ML-r2SCAN+rVV10 predicts that SnRuO₂S₂ (P3m1) (temperature: 300) has a mean lattice thermal conductivity with one isotope of each element at 300 K by the Boltzmann equation in r2SCAN of 45 W/(m K).

ML-r2SCAN+rVV10 predicts that cubic Cs<sub>6</sub>OTe<sub>2</sub> (Fm-3m, no. 225) has a mean lattice thermal conductivity with one isotope of each element at 300 K by the Boltzmann equation in r2SCAN of 0.54 W/(m K).

ML-DFT-r2SCAN predicts that monoclinic Cs<sub>3</sub>Er<sub>3</sub>Mo<sub>2</sub>Se<sub>6</sub>O<sub>22</sub> (Cm, no. 8) has a mean lattice thermal conductivity with one isotope of each element at 300 K by the Boltzmann equation in r2SCAN of 0.91 W/(m K).

ML-DFT-r2SCAN gives triclinic Ag<sub>2</sub>Cr<sub>2</sub>O<sub>7</sub> (P-1, no. 2) (temperature: 300) a mean lattice thermal conductivity with one isotope of each element at 300 K by the Boltzmann equation in r2SCAN of 0.78 W/(m K).

ML-DFT-r2SCAN predicts that triclinic YV<sub>3</sub>Si<sub>3</sub>Bi<sub>2</sub>O<sub>18</sub> (P-1, no. 2) (300 K) has an isotopically pure lattice thermal conductivity of 1.56 W/(m K).

ML-DFT-r2SCAN predicts that orthorhombic SrCa<sub>2</sub>Ce<sub>3</sub>O<sub>9</sub> (Pnma, no. 62) (300 K) has an isotopically pure lattice thermal conductivity of 1.87 W/(m K).

ML-DFT-r2SCAN gives monoclinic Y<sub>9</sub>Sc<sub>2</sub>Ga<sub>3</sub>W<sub>6</sub>O<sub>39</sub> (P2<sub>1</sub>/c, no. 14) a mean lattice thermal conductivity with one isotope of each element at 300 K by the Boltzmann equation in r2SCAN of 3.09 W/(m K).

ML-r2SCAN+rVV10 gives rhombohedral CuGeO<sub>3</sub> (R-3, no. 148) a mean lattice thermal conductivity with one isotope of each element at 300 K by the Boltzmann equation in r2SCAN of 6.3 W/(m K).

ML-r2SCAN+U gives monoclinic Zn<sub>3</sub>(AsO<sub>4</sub>)<sub>2</sub> (P2<sub>1</sub>/c, no. 14) (300 K) an isotopically pure lattice thermal conductivity of 1.39 W/(m K).

ML-DFT-r2SCAN gives triclinic LaIn<sub>4</sub>FeTeO<sub>12</sub> (P1, no. 1) (300 K) an isotopically pure lattice thermal conductivity of 4.0 W/(m K).

ML-DFT-r2SCAN gives monoclinic Ba<sub>2</sub>WRe<sub>2</sub>O<sub>12</sub> (C2/c, no. 15) (temperature: 300) a mean lattice thermal conductivity with one isotope of each element at 300 K by the Boltzmann equation in r2SCAN of 0.83 W/(m K).

ML-r2SCAN+rVV10 gives orthorhombic CdSiN<sub>2</sub> (Pna2<sub>1</sub>, no. 33) a mean lattice thermal conductivity with one isotope of each element at 300 K by the Boltzmann equation in r2SCAN of 27.2 W/(m K).

ML-DFT-r2SCAN predicts that rhombohedral GaBO<sub>3</sub> (R-3c, no. 167) (300 K) has an isotopically pure lattice thermal conductivity of 17.5 W/(m K).

ML-DFT-r2SCAN predicts that tetragonal SrMg<sub>2</sub>Al<sub>10</sub>GeO<sub>20</sub> (P4<sub>2</sub>/mnm, no. 136) (300 K) has an isotopically pure lattice thermal conductivity of 7.2 W/(m K).

ML-r2SCAN+rVV10 predicts that cubic Rb<sub>3</sub>BiSe<sub>3</sub> (P2<sub>1</sub>3, no. 198) (300 K) has an isotopically pure lattice thermal conductivity of 0.322 W/(m K).

ML-DFT-r2SCAN predicts that rhombohedral Ti<sub>3</sub>Cr<sub>2</sub>Si<sub>3</sub>N<sub>6</sub>O<sub>6</sub> (R3, no. 146) (300 K) has an isotopically pure lattice thermal conductivity of 28.4 W/(m K).

ML-r2SCAN+rVV10 gives tetragonal EuCl<sub>2</sub> (P4/n, no. 85) (300 K) an isotopically pure lattice thermal conductivity of 1.08 W/(m K).

ML-DFT-r2SCAN predicts that tetragonal Sr<sub>2</sub>Zn<sub>30</sub>Sn<sub>3</sub>Se<sub>5</sub>S<sub>31</sub> (I-4, no. 82) (temperature: 300) has a mean lattice thermal conductivity with one isotope of each element at 300 K by the Boltzmann equation in r2SCAN of 2.59 W/(m K).

ML-DFT-r2SCAN gives cubic Sr<sub>2</sub>ZrTiO<sub>6</sub> (Fm-3m, no. 225) (300 K) an isotopically pure lattice thermal conductivity of 4.1 W/(m K).

ML-DFT-r2SCAN gives monoclinic KNpTiO<sub>5</sub> (C2/c, no. 15) (300 K) an isotopically pure lattice thermal conductivity of 2.74 W/(m K).

ML-DFT-r2SCAN gives orthorhombic GdTaO<sub>4</sub> (Cmc2<sub>1</sub>, no. 36) a mean lattice thermal conductivity with one isotope of each element at 300 K by the Boltzmann equation in r2SCAN of 3.4 W/(m K).

ML-DFT-r2SCAN predicts that Sr12Hf2CN12 (R3) (at 300 K) has an isotopically pure lattice thermal conductivity of 1.49 W/(m K).

ML-r2SCAN+rVV10 predicts that orthorhombic ZnInAsTe (I2<sub>1</sub>2<sub>1</sub>2<sub>1</sub>, no. 24) (temperature: 300) has a mean lattice thermal conductivity with one isotope of each element at 300 K by the Boltzmann equation in r2SCAN of 9.6 W/(m K).

ML-DFT-r2SCAN gives MgTaVPt3Ge3 (Cm) (at 300 K) an isotopically pure lattice thermal conductivity of 11.7 W/(m K).